amorphous Te77Si16In7 oxide; ML-r2SCAN+rVV10 (remark: a learned potential made the glass); formation energy: -1.42 eV/atom
YSbF₈ (space group P2₁/m, No. 11); ML-DFT-r2SCAN (remark: without LO-TO splitting); top optical phonon: 704 cm⁻¹
Zn(0001) (P6₃/mmc)/BaSb₂O₆(112̄0) (P3̄1m) contact; ML-r2SCAN+rVV10 with HSE06 band edges (remark: this method failed a lab check); electron barrier: 1.08 eV
Fm-3m NaCl(100) on I-42d AgInS2(110); ML-r2SCAN+rVV10 (remark: this method failed a lab check); work of separation: 0.28 J/m²
ZnSe/Al0.625Ga0.375As0.5P0.5 on AlP0.6875Sb0.3125(001); ML-HSE06+SOC (remark: this method failed a lab check); electron barrier from the first layer into the second: 0.05 eV
In(101) on Al2SiO5(001) (andalusite structure); ML-r2SCAN+rVV10 with HSE06 band edges; electron barrier: 3.14 eV
Ru(101̄1)/1L PtSe₂ junction; ML-r2SCAN+rVV10 with HSE06 band edges (remark: this method failed a lab check); electron barrier: 1.23 eV
Cr₂Sb₃AsO₁₆ (space group P1̄, No. 2); ML-DFT-HSE06; electronic permittivity: 3.77